Sr₃Sc₄Ga₃Ag₄ (space group No. 47) was studied in ML-r2SCAN, where its R at λ = 633 nm equals 53.8 %.
ScNbGa₁₇ (space group No. 160) was studied in ML-r2SCAN, where its R at λ = 633 nm equals 71.7 %.
Within ML-r2SCAN, Zr₃CoCu₂ (space group No. 65) is found to have a R at λ = 633 nm of 50.8 %.
Y₃VNiRh₃ (space group No. 139) was studied in ML-r2SCAN, where its R at λ = 633 nm equals 55.1 %.
Within ML-r2SCAN, La₂Y₂Ga₃Si₃Ru₂ (space group No. 12) is found to have a R at λ = 633 nm of 49.0 %.
BaPdZnGa2 (space group I-4m2) was studied in ML-r2SCAN, where its R at λ = 633 nm equals 62.4 %.
Within ML-r2SCAN+rVV10, FeVW6Se16 (space group Cm) is found to have a R at λ = 633 nm of 35.3 %.
Ca₃ScZn₄Au₄ (space group No. 5) was studied in ML-r2SCAN, where its R at λ = 633 nm equals 64.5 %.
Within ML-r2SCAN, SrLaAlZn₂ (space group No. 82) is found to have a R at λ = 633 nm of 59.1 %.
Within ML-r2SCAN, Ca₃ScAg (space group No. 12) is found to have a R at λ = 633 nm of 66.9 %.
Within ML-r2SCAN, BiTiAl (space group P63/mmc) is found to have a R at λ = 633 nm of 52.6 %.
Within ML-r2SCAN, La3Nb2CoMo14 (space group C2) is found to have a R at λ = 633 nm of 62.4 %.
Within ML-r2SCAN, Zr₁₀GaCoCu₆Ni₆ (space group No. 123) is found to have a R at λ = 633 nm of 51.4 %.
La₂RuIn₃ (space group No. 194) was studied in ML-r2SCAN, where its R at λ = 633 nm equals 54.9 %.
Y₂Zn₈Ir₄Rh₅ (space group No. 119) was studied in ML-r2SCAN, where its R at λ = 633 nm equals 58.8 %.
Mg₄TiV₃N₈ (space group No. 166) was studied in ML-r2SCAN, where its R at λ = 633 nm equals 25.6 %.